Machine-learning estimates for known or invented materials (not calculations):

Calculations on tetragonal LaMn₂Si₂N (P4mm) with ML-DFT-r2SCAN yield an electrical resistivity at 300 K of 89 micro-ohm cm.
With ML-DFT-r2SCAN, we obtain for cubic Pt₄NiAl₃ (Im3̄m) an estimated bandgap energy of 0.00 eV.